Rough figures, taken from calculations and perturbed at random.

The entry for the B_C–B_C center in carbon (Fd-3m) records the approximate HSE06 hybrid DFT binding energy E_b for neutral defects (energy released on pairing) as about 2.4 eV.
We report the approximate HSE06 hybrid DFT binding energy E_b for neutral defects (energy released on pairing) for the F_O–Zn_Al center in α-alumina (R-3c) as about 8.0 eV.
With exchange and correlation described by approximate HSE06 hybrid DFT, the binding energy E_b for neutral defects (energy released on pairing) for Al on Si's site next to Ti on Si's site in β-Si3N4 (P63/m) is 0.09 eV.
As for the Zn_Cu–Zn_Cu center in cuprous oxide (Pn-3m), the binding energy E_b for neutral defects (energy released on pairing) with approximate HSE06 hybrid DFT comes out at 1.05 eV.
In this work, the binding energy E_b for neutral defects (energy released on pairing) for the Al_Si–N_O center in low quartz (silica) at the approximate HSE06 hybrid DFT level is 1.66 eV.
The approximate HSE06 hybrid DFT value of the binding energy E_b for neutral defects (energy released on pairing) for F on S's site next to Nb on Mo's site in 2H-MoS2 (P63/mmc) is 1.70 eV.
The approximate HSE06 hybrid DFT functional places the binding energy E_b for neutral defects (energy released on pairing) for C on S's site next to Re on Mo's site in 2H-MoS2 (P63/mmc) (remark: the donor level of Re_Mo is probably too deep) at 1.4 eV.
The approximate HSE06 hybrid DFT data give the binding energy E_b for neutral defects (energy released on pairing) for the C_S–Va_S center in 2H-tungsten disulfide (P6_3/mmc) as 1.09 eV.
Entry for the B_Ga–Sn_Ga center in wurtzite gallium nitride (P6_3mc): approximate HSE06 hybrid DFT binding energy E_b for neutral defects (energy released on pairing) = 0.03 eV.
Approximate HSE06 hybrid DFT binding energy E_b for neutral defects (energy released on pairing) for the Sr_Hf–Ti_Hf center in baddeleyite-type hafnium oxide (remark: the host may rearrange around Sr_Hf–Ti_Hf(0); the host may rearrange around Sr_Hf(0)): 1.0 eV.
We consider the Mg_Ga–Si_Ga center in zinc-blende gallium phosphide (F-43m), for which the approximate HSE06 hybrid DFT binding energy E_b for neutral defects (energy released on pairing) is 3.0 eV.
The binding energy E_b for neutral defects (energy released on pairing) obtained with approximate HSE06 hybrid DFT for the Te_As–H_i center in zinc-blende gallium arsenide (F-43m) is about 1.76 eV.
With the approximate HSE06 hybrid DFT functional, the binding energy E_b for neutral defects (energy released on pairing) for Si on C's site next to Si on C's site in C (Fd-3m) works out to -2.7 eV.
In the approximate HSE06 hybrid DFT description of the C_O–In_Ga center in monoclinic gallium oxide, the binding energy E_b for neutral defects (energy released on pairing) is about -0.33 eV.
For the binding energy E_b for neutral defects (energy released on pairing) for the Mg_Ti–Va_O center in antiferrodistortive strontium titanate (remark: sensitive to the host's soft mode; the perfect host can distort, which the reference lacks; the host may rearrange around Mg_Ti(0)), the approximate HSE06 hybrid DFT value is 5.65 eV.
Estimated binding energy E_b for neutral defects (energy released on pairing) for the Ga_Si–Fe_i center in diamond cubic silicon (Fd-3m) (approximate HSE06 hybrid DFT): about 2.00 eV.
The short answer is that the approximate HSE06 hybrid DFT binding energy E_b for neutral defects (energy released on pairing) for the Al_Y–Hf_Y center in bixbyite yttrium oxide is about 0.26 eV.
